Surrogate-model predictions

| Compound | Functional | Work of separation [J/m^2] |
|---|---|---|
| Im-3m Fe(110) on Pmmn Ag3Sn(001) | surrogate r²SCAN+rVV10 | 2.67 |
| film of hexagonal AlN(112̄0) on cubic Cs₂SnCl₆(100) | surrogate r²SCAN+rVV10 | 0.28 |